Estimated by a model fitted to DFT

- W(110) on ReB2(10−10) (rhenium diboride structure): ML-predicted r2SCAN+rVV10 (remark: this method has passed no lab check, and failed one on pairs that react) W_sep 5.8 J/m2
- Pnma TiSi(001) on C2/c Ta2O5(110): ML-predicted r2SCAN+rVV10 (remark: this method failed a lab check: work of separation) W_sep 1.54 J/m2
- cubic Nb3Au (100) deposited on tetragonal FePt (001): ML-predicted r2SCAN+rVV10 W_sep 5.09 J/m2
- cubic Ag (100) deposited on tetragonal NiF2 (101): ML-predicted r2SCAN+rVV10 (remark: this method failed a lab check: work of separation) W_sep 0.71 J/m2
- P4/mbm Hf3Si2(100) on Pm-3m HfRu(110): ML-predicted r2SCAN+rVV10 W_sep 3.72 J/m2
- I4/mmm Gd2BiO2(101) on Fm-3m Ni(110): ML-predicted r2SCAN+rVV10 W_sep 2.23 J/m2
- tetragonal Mo2B (101) deposited on tetragonal BaCu2O2 (001): ML-predicted r2SCAN+rVV10 (remark: this method failed a lab check: work of separation) W_sep 2.39 J/m2
- film of Cu (111) on YTaO4 (−111) (M′-fergusonite type): ML-predicted r2SCAN+rVV10 (remark: this method failed a lab check: a work of adhesion's change between two substrates) W_sep 0.74 J/m2
- hexagonal Sr (10-11) deposited on cubic Ti3InN (100): ML-predicted r2SCAN+rVV10 W_sep 1.44 J/m2
- cubic Nb3Sn (111) deposited on cubic PrPt2 (100): ML-predicted r2SCAN+rVV10 W_sep 3.61 J/m2
- P63/mcm Zr5Si3(0001) on R-3m RbLuSe2(0001): ML-predicted r2SCAN+rVV10 (remark: this method failed a lab check: work of separation) W_sep 0.81 J/m2
- Fm-3m Ac(110) on I-42d ZnGeAs2(101): ML-predicted r2SCAN+rVV10 (remark: this method failed a lab check: work of separation) W_sep 2.06 J/m2
- cubic LuRh2 (100) deposited on cubic YPd3 (100): ML-predicted r2SCAN+rVV10 W_sep 3.79 J/m2
- cubic Rh (100) deposited on rhombohedral RbLuS2 (10-11): ML-predicted r2SCAN+rVV10 (remark: this method failed a lab check: work of separation) W_sep 1.48 J/m2
- film of Pt (111) on YB6 (111) (calcium hexaboride type): ML-predicted r2SCAN+rVV10 (remark: this method has passed no lab check, and failed one on pairs that react) W_sep 3.56 J/m2
- P6222 NbSi2(10-10) on Fd-3m ZrMo2(110): ML-predicted r2SCAN+rVV10 W_sep 4.98 J/m2
- orthorhombic Cr3C (010) deposited on cubic YIr2 (110): ML-predicted r2SCAN+rVV10 W_sep 5.35 J/m2
- monoclinic TiS3 (10-1) deposited on hexagonal Na3Sb (10-10): ML-predicted r2SCAN+rVV10 W_sep 0.54 J/m2
- cubic NiSi2 (110) deposited on trigonal Ta2C (0001): ML-predicted r2SCAN+rVV10 W_sep 4.34 J/m2
- orthorhombic FeAs2 (101) deposited on cubic LiAlSi (100): ML-predicted r2SCAN+rVV10 W_sep 2.31 J/m2
- tetragonal Mn2Au (001) deposited on tetragonal TiSb2 (112): ML-predicted r2SCAN+rVV10 W_sep 2.51 J/m2
- orthorhombic CuSe2 (010) deposited on trigonal Tm2O2S (01-11): ML-predicted r2SCAN+rVV10 (remark: this method failed a lab check: work of separation) W_sep 0.46 J/m2
- cubic LuRh2 (111) deposited on triclinic CaGe2O5 (010): ML-predicted r2SCAN+rVV10 (remark: this method failed a lab check: work of separation) W_sep 1.81 J/m2
- hexagonal Pt2Ge (10-10) deposited on orthorhombic Ti9Se2 (010): ML-predicted r2SCAN+rVV10 W_sep 3.24 J/m2